| compound | space group | system | theory | remark | result |
|---|---|---|---|---|---|
| NaAu3Sn4 | P63mc | - | ML-DFT-r2SCAN | - | K<sub>0</sub> 62 GPa |
| Ca5ZnIn4 | P4/mmm | - | ML-DFT-r2SCAN | - | Drude plasma frequency 5.77 eV |
| GeInSc<sub>2</sub> | P2<sub>1</sub>/m, monoclinic | germanium diffusion via vacancies, path: the easiest | ML-r²SCAN on a learned potential's paths | - | E<sub>mig</sub> 1.03 eV |
| BeLa<sub>2</sub>N<sub>5</sub>NpSr | P4/mmm, tetragonal | - | ML-DFT-r2SCAN | - | E<sub>f</sub> -1.38 eV/atom |
| Ca<sub>2</sub>STe | R-3m, rhombohedral | - | ML-DFT-r2SCAN | - | r2SCAN high-frequency relative permittivity 5.33 |
| (ZrO<sub>2</sub>)<sub>0.627</sub>(Al<sub>2</sub>O<sub>3</sub>)<sub>0.139</sub>(HfO<sub>2</sub>)<sub>0.169</sub>(Ta<sub>2</sub>O<sub>5</sub>)<sub>0.066</sub> glass | - | - | ML-r²SCAN+rVV10 | a learned potential made the glass | Young's modulus (Y) 139 GPa |
| CdCl<sub>48</sub>P<sub>16</sub>Pd<sub>3</sub> | F-43m, cubic | - | ML-r²SCAN+rVV10 | - | E<sub>f</sub> -0.81 eV/atom |
| Cs2P2Se6 | Immm | (112) surface, from the bulk band edges | ML-DFT-HSE06 | - | ionization energy 5.50 eV |
| Sn(SO4)2 | Pc | - | ML-DFT-HSE06 | - | E<sub>f</sub> -1.37 eV/atom |
| K<sub>3</sub>La<sub>10</sub>N<sub>14</sub>O<sub>11</sub>Pb<sub>12</sub> | Pm, monoclinic | - | ML-r²SCAN+rVV10 | - | shear elastic modulus 28.1 GPa |
| GaNi<sub>2</sub>Pd | Pmma, orthorhombic | - | ML-DFT-r2SCAN | - | E<sub>f</sub> -0.30 eV/atom |
| Ba0.5Pb0.5Hf0.5Ti0.5O3/Ba0.5Sr0.5Zr0.75Sn0.25O3 on SrHf0.75Ti0.25O3(001) | - | - | an ML model of a dielectric-dependent hybrid+SOC | this method failed a lab check | valence band offset E<sub>v</sub>(Ba<sub>0.5</sub>Pb<sub>0.5</sub>Hf<sub>0.5</sub>Ti<sub>0.5</sub>O<sub>3</sub>) − E<sub>v</sub>(Ba<sub>0.5</sub>Sr<sub>0.5</sub>Zr<sub>0.75</sub>Sn<sub>0.25</sub>O<sub>3</sub>) 1.10 eV |
| Hf<sub>3</sub>O<sub>18</sub>Sn<sub>3</sub>Y<sub>4</sub> | Cc, monoclinic | - | ML-DFT-r2SCAN | - | electronic dielectric constant 4.13 |
| strontium titanate–sodium tantalate heterointerface on SrTiO<sub>3</sub>(001) | - | - | an ML model of a dielectric-dependent hybrid+SOC | this method failed a lab check | valence band offset E<sub>v</sub>(SrTiO<sub>3</sub>) − E<sub>v</sub>(NaTaO<sub>3</sub>) 0.62 eV |
| Ba<sub>2</sub>NaNbO<sub>15</sub>Te<sub>2</sub>Zr<sub>2</sub> | Cm, monoclinic | - | ML-DFT-r2SCAN | - | effective mass of a hole (m*<sub>h</sub>) 3.5 m0 |
| Al<sub>2</sub>FeInTi<sub>2</sub>Y<sub>2</sub> | P-4m2, tetragonal | - | ML-DFT-r2SCAN | - | Drude plasma frequency 2.48 eV |
| Mg2Ge3O8 | P4332 | - | ML-DFT-r2SCAN | - | K<sub>0</sub> 146 GPa |
| LuNiSb | F-43m, cubic | (100) surface, from the bulk band edges | ML-DFT-HSE06 | - | ionization energy 3.68 eV |
| Ru6CoIr2 | Amm2 | - | ML-DFT-r2SCAN | - | E<sub>f</sub> 0.03 eV/atom |
| AlCo<sub>7</sub>InNi<sub>10</sub>Zr | C2/m, monoclinic | - | ML-DFT-r2SCAN | - | shear elastic modulus 79 GPa |
| monolayer GeS on As(0001) | - | - | ML-r²SCAN+rVV10 with HSE06 band edges | this method failed a lab check | Schottky barrier height for electrons 1.28 eV |
| Ir<sub>3</sub>Ta on top of a-HfSiO<sub>4</sub> | - | - | ML-DFT-r2SCAN | a learned potential made the glass; this method failed a lab check | effective work function 4.73 eV |
| crystalline Ti3Ga on amorphous Al2O3 | - | - | ML-DFT-r2SCAN | a learned potential made the glass; this method failed a lab check | effective work function 3.78 eV |
| Cs<sub>2</sub>Sc<sub>6</sub>Te<sub>9</sub> | P-62m, hexagonal | - | ML-r²SCAN+rVV10 | - | Drude plasma frequency 1.83 eV |